formula, space group, system, method, remark, result
Rh2CuAl, I4/mmm, -, ML-r²SCAN, -, plasma energy ħω_p 5.8 eV
Cd1 F2 O1 Sr1, P21/c, 300 K, ML-r²SCAN, -, lattice contribution to thermal conductivity in the isotopically pure limit 2.3 W/(m K)
"glassy Sb–Se–S (19 at.% Sb, 76 at.% Se and 5 at.% S)", -, -, ML-r2SCAN+rVV10, a learned potential made the glass, per-atom formation energy 0.0 eV atom⁻¹
Tc3Ti deposited on a-ZrO2, -, -, ML-r²SCAN, a learned potential made the glass, W_sep (unrelaxed) 3.2 J/m^2